Estimates from a network trained on simulations for real and hypothetical materials (not simulated directly)

Q: What does ML-r²SCAN+rVV10 give for MgInGaSe4 in I-4?
A: The estimated gap slope with log volume is -1.92 eV.

Task: estimate the ML-r²SCAN+U and HSE06 result for CaCoFe4O8 in F-43m.
Answer: largest longitudinal g 10 mV m/N

Task: estimate the ML-PBE0, of the electrons alone, at long wavelengths result for Cd(O2)2 in P-1.
Answer: birefringence 0.275

Q: What does ML-r2SCAN meta-GGA give for K2B3ON3 in P321?
A: The net magnetic moment is 0.000 μB per atom.

Q: What does ML-r2SCAN meta-GGA give for Tb2Ti8Sb12O45 in P213 (remark: 4f levels left out)?
A: The r2SCAN gap without the coupling is 1.81 eV.

Task: estimate the ML-r2SCAN meta-GGA result for Sr3SeO6 in P-3.
Answer: isochoric specific heat at 298 K 0.446 J/(g K)

Q: What does ML-r²SCAN+rVV10 give for PuPtGe3 in I4mm?
A: The density is 11.2 g/cm³.

Q: What does ML-r2SCAN meta-GGA give for Ca4La8Cu3Ag3 in Immm?
A: The interband ε2 (0.75 eV) is 53.

Task: estimate the ML-r²SCAN+rVV10 shifted to the HSE06 gap result for RbCdAuO2 in Pcca.
Answer: refractive index at 589 nm 2.12

Q: What does ML-r²SCAN shifted to the HSE06 gap give for Bi2ZnO4 in I4cm?
A: The estimated onset above band gap is 0.544 eV.

Task: estimate the ML-r2SCAN meta-GGA result for SrAl5Cr4NiBi4 in R-3.
Answer: estimated band gap with spin-orbit coupling 0.00 eV

Q: What does ML-r2SCAN meta-GGA give for Sr2Mg2Be2Te3O3 in C2/c?
A: The net magnetic moment is 0.000 μB per atom.